Approximate values from a learned model (not simulated directly).

Within ML-r2SCAN+rVV10, an InP (110)/Pb3O4 (100) junction (remark: this method failed a lab check) is found to have a separation work of 1.1 J/m2.

Within ML-r2SCAN+rVV10, a NaBr (100)/RbTmS2 (10-14) junction (remark: this method failed a lab check) is found to have a separation work of 0.5 J/m2.

a Bi2Se3 (0001)/CaMg2N2 (0001) junction was studied in ML-r2SCAN+rVV10 (remark: this method failed a lab check), where its separation work equals 0.5 J/m2.

a Mn2Au (110)/tetragonal HfO2 (101) junction, fit 3 was studied in ML-r2SCAN+rVV10 (remark: this method failed a lab check), where its separation work equals 1.2 J/m2.

a Pt2Te3 (0001)/hexagonal CdS (10-10) junction was studied in ML-r2SCAN+rVV10 (remark: this method failed a lab check), where its separation work equals 0.4 J/m2.

a V (110)/Al (100) junction, fit 3 was studied in ML-r2SCAN+rVV10 (remark: this method failed a lab check), where its separation work equals 4.1 J/m2.

a MgAg (100)/cubic TaN (100) junction, fit 2 was studied in ML-r2SCAN+rVV10 (remark: this method failed a lab check), where its separation work equals 1.5 J/m2.

I41md NbP(001) on P-3m1 PtS2(0001) was studied in ML-r2SCAN+rVV10 (remark: this method failed a lab check), where its separation work equals 2.8 J/m2.

P63/mcm Hf5Si3(10-10) on P4/mmm MnIr(110) was studied in ML-r2SCAN+rVV10 (remark: this method failed a lab check), where its separation work equals 4.9 J/m2.

Within ML-r2SCAN+rVV10, a Pt (110)/K2S (111) junction, fit 2 (remark: this method failed a lab check) is found to have a separation work of 1.3 J/m2.

Within ML-r2SCAN+rVV10, a Ti3InN (100)/RbHoO2 (0001) junction (remark: this method failed a lab check) is found to have a separation work of 0.3 J/m2.

a hexagonal Si3N4 (11-20)/InN (10-10) junction was studied in ML-r2SCAN+rVV10 (remark: this method failed a lab check), where its separation work equals 2.3 J/m2.

Within ML-r2SCAN+rVV10, a BaF2 (110)/InGaZnO4 (11-20) junction (remark: this method failed a lab check) is found to have a separation work of 0.8 J/m2.

P-3m1 Sc2C(0001) on Cmcm CaPdS2(010) was studied in ML-r2SCAN+rVV10 (remark: this method failed a lab check), where its separation work equals 3.4 J/m2.

a B13C2 (01-15)/Sn3Al (001) (Pnma) junction was studied in ML-r2SCAN+rVV10 (remark: this method failed a lab check), where its separation work equals 2.2 J/m2.

Within ML-r2SCAN+rVV10, a SrTl (110)/CoSi (100) junction (remark: this method failed a lab check) is found to have a separation work of 2.0 J/m2.

a Sr3BiN (110)/CaGeN2 (001) junction was studied in ML-r2SCAN+rVV10 (remark: this method failed a lab check), where its separation work equals 1.5 J/m2.

a Pd5B2 (100)/LiB3O5 (100) junction was studied in ML-r2SCAN+rVV10 (remark: this method failed a lab check), where its separation work equals 0.7 J/m2.

Within ML-r2SCAN+rVV10, Fm-3m Li3Sb(111) on P63/mmc GaS(0001) (remark: this method failed a lab check) is found to have a separation work of 0.3 J/m2.

P-3m1 BaMg2Sb2(10-11) on 6H SiC(10-10) was studied in ML-r2SCAN+rVV10 (remark: this method failed a lab check), where its separation work equals 1.8 J/m2.

a Cu3NbS4 (100)/Ta3N5 (001) junction was studied in ML-r2SCAN+rVV10 (remark: this method failed a lab check), where its separation work equals 1.2 J/m2.

Within ML-r2SCAN+rVV10, a BeS (110)/Cu (100) junction, fit 3 (remark: this method failed a lab check) is found to have a separation work of 1.1 J/m2.

a TiSe (10-10)/TiN (100) junction was studied in ML-r2SCAN+rVV10 (remark: this method failed a lab check), where its separation work equals 0.8 J/m2.

P-421m BaSe3(001) on P63mc CdSe(10-10) was studied in ML-r2SCAN+rVV10 (remark: this method failed a lab check), where its separation work equals 0.4 J/m2.

Fm-3m Pt(110) on I41/amd TbPO4(110) was studied in ML-r2SCAN+rVV10 (remark: this method failed a lab check), where its separation work equals 1.0 J/m2.

a ScS (100)/PdSi (011) junction was studied in ML-r2SCAN+rVV10 (remark: this method failed a lab check), where its separation work equals 1.4 J/m2.

Within ML-r2SCAN+rVV10, P63/mmc GaS(0001) on P63mc ZnO(0001)A, fit 2 (remark: this method failed a lab check) is found to have a separation work of 0.7 J/m2.

Within ML-r2SCAN+rVV10, a Zr (10-10)/CrB (111) junction, fit 4 (remark: this method failed a lab check) is found to have a separation work of 4.6 J/m2.

Within ML-r2SCAN+rVV10, a Cs (110)/Y2Ge2O7 (100) junction (remark: this method failed a lab check) is found to have a separation work of 1.1 J/m2.

Within ML-r2SCAN+rVV10, a SiC (111)B (F-43m)/InGaO3 (0001) junction (remark: this method failed a lab check) is found to have a separation work of 2.8 J/m2.

a NbB2 (10-11)/tetragonal ZrO2 (100) junction was studied in ML-r2SCAN+rVV10 (remark: this method failed a lab check), where its separation work equals 1.4 J/m2.

Within ML-r2SCAN+rVV10, a MgO2H2 (0001)/NbSb2 (10-1) junction (remark: this method failed a lab check) is found to have a separation work of 0.2 J/m2.